# Properties predicted by machine learning (not calculations)

Q: What does ML-r²SCAN+rVV10 with HSE06 band edges give for the rhombohedral RbTbS2(10-14)/InSe(0001) (P6_3/mmc) heterointerface (remark: 4f levels left out)?
A: The valence band discontinuity ΔEv (positive if higher in the film) is 0.4 eV.

Task: estimate the ML-r²SCAN+rVV10 with HSE06 band edges result for a hexagonal Re(10-10) contact on orthorhombic InGaN2(110) [wurtzite (10-10)] (remark: this method failed a lab check).
Answer: n-type Schottky barrier -0.2 eV

Task: estimate the ML-PBEsol result for Ba3Sb4 (P42/mnm).
Answer: predicted bandgap 0.0 eV

Q: What does ML-r²SCAN and r²SCAN+rVV10 give for monoclinic Sr2TiSeO3 (C2)?
A: The high-frequency dielectric constant is 5.3.

Task: estimate the ML-HSE06 result for orthorhombic Sc2NbN3 (Pnma).
Answer: predicted bandgap 0.0 eV

Q: What does ML-r2SCAN give for a neutral nitrogen vacancy defect (v_N) in rhombohedral RhTi2N2 (R-3) (N-rich regime)?
A: The energy of formation is 2.2 eV.

Q: What does ML-r2SCAN give for a (21-30)-oriented hexagonal BaPd6B4 surface (P6/mmm)?
A: The E_surf is 1.1 J/m².

Task: estimate the ML-r²SCAN+rVV10 with HSE06 band edges result for the PbFCl-type NdOCl(001)/orthorhombic KAuO2(010) heterointerface (remark: 4f levels left out).
Answer: valence band discontinuity ΔEv (positive if higher in the film) -4.1 eV

Q: What does ML-r2SCAN give for tetragonal Ba5Si20Ru8Rh12 (I4/m)?
A: The modulus of elasticity in shear is 72 GPa.

Task: estimate the ML-r²SCAN+rVV10 result for Rh(111) on ZnTiO3(10−14) (ilmenite type) (remark: this method failed a lab check).
Answer: ideal work of separation (W_sep) 1.5 J/m²

Q: What does ML-r2SCAN give for P in Mo at 800 K?
A: The ΔG_seg (bulk → GB) is -1.8 eV.

Task: estimate the ML-r²SCAN+rVV10 result for I4/mmm Ba2ZrO4(001) on Fd-3m C(110) (remark: this method failed a lab check).
Answer: separation work 0.6 J/m²

Task: estimate the ML-r²SCAN+rVV10 result for cubic CaF2(111) on a trigonal HfS2(0001) substrate, lattice match 2 (remark: this method failed a lab check).
Answer: separation work 0.2 J/m²

Q: What does ML-r2SCAN give for orthorhombic Ir2SiSe2S (Cmc2_1)?
A: The isotope-pure κph at T = 300 K, averaged over directions (BTE, r2SCAN) is 21 W/(m·K).

Q: What does ML-r2SCAN give for a largely disordered Zr3Cr gate electrode on amorphous HfO2, interfacial oxygen 2 nm⁻² (remark: a learned potential made the glass)?
A: The W_sep (unrelaxed) is 3.8 J/m².

Q: What does ML-r2SCAN give for Be dissolved in Ni at 550 K?
A: The ΔG_seg (bulk → GB) is -0.4 eV.

Q: What does ML-r²SCAN+rVV10 give for amorphous silicon calcium zirconium oxynitride (Ca/(Si+Ca+Zr) = 0.16, Zr/(Si+Ca+Zr) = 0.11, N/(N+O) = 0.44) (remark: a learned potential made the glass)?
A: The formation energy is -2.2 eV per atom.

Task: estimate the ML-HSE06 with spin–orbit coupling result for the junction between InAs1−xSbx (x = 0.125) and InxAl1−xAs (x = 0.5625), strained to In0.3125Ga0.6875As (110) (remark: this method failed a lab check).
Answer: valence band discontinuity ΔEv (positive if higher in the first layer) 0.6 eV

Task: estimate the ML-r2SCAN result for inverse perovskite Eu3SnO.
Answer: bulk resistivity at room temperature 46 μΩ cm

Q: What does ML-r2SCAN give for orthorhombic Cd3CuGe4Te4O24 (Imma) (temperature: 300)?
A: The isotope-pure κph at T = 300 K, averaged over directions (BTE, r2SCAN) is 5 W/(m·K).

Task: estimate the ML-r2SCAN result for the amorphous SiO2/HfO2 interface with 10.9×10¹⁴ tellurium atoms per cm² added as an oxide layer (remark: a learned potential made the glass; this method failed a lab check; the HfO2 is largely crystalline).
Answer: Vt shift -0.91 V

Task: estimate the ML model of the study of a defect (r²SCAN, against HSE06's band edges) result for a substitutional aluminum impurity at the zirconium site (Al_Zr) in orthorhombic ZrTaN3 (Pnma) (remark: further charges may be stable).
Answer: mid-gap defect formation energy in the most favourable chemical-potential limit 2.7 eV

Q: What does ML-r²SCAN+rVV10 with HSE06 band edges give for graphite/1L-WSSe (Se side down) (remark: this method failed a lab check)?
A: The n-type Schottky barrier is 1.2 eV.

Q: What does ML-r²SCAN+rVV10 give for orthorhombic PtGe(001) on a cubic TaN(100) substrate (remark: this method failed a lab check)?
A: The separation work is 1.8 J/m².

Task: estimate the ML-r²SCAN+rVV10 result for tetragonal BaSrTi2O6(110) [perovskite (100)] on a rhombohedral Ga2O3(0001) substrate (remark: this method failed a lab check).
Answer: separation work 2.1 J/m²

Task: estimate the ML-r²SCAN+rVV10 result for rhombohedral B13C2(0001) on a tetragonal Sr3Ti2O7(001) substrate (remark: this method failed a lab check).
Answer: separation work 2.0 J/m²

Q: What does ML-r²SCAN+rVV10 give for a (10-14)-oriented rhombohedral Sr3In surface (R-3m)?
A: The E_surf is 0.5 J/m².

Q: What does ML-r²SCAN+rVV10 give for Ag(111)/1L-WSi2N4?
A: The Wad (unrelaxed) is 0.4 J/m².

Q: What does ML-r2SCAN give for trigonal HgSb2 (P-3m1)?
A: The bulk modulus is 26 GPa.

Q: What does ML-HSE06 give for F on O's site in BiVO4 (Pbcn) (remark: further charges may be stable)?
A: The (0/+1) charge transition level above the VBM is 2.3 eV.

Q: What does ML-r2SCAN give for the a-SiO2/a-HfO2 heterostructure with a ternary oxide interlayer of 75 cation% Sr and 25 cation% Na (remark: a learned potential made the glass; this method failed a lab check; the HfO2 is largely crystalline)?
A: The Vt shift is -1.32 V.

Task: estimate the ML-r²SCAN+rVV10 with HSE06 band edges result for Im-3m Mo(100) on F-43m InP(111)B (remark: this method failed a lab check).
Answer: n-type Schottky barrier 0.5 eV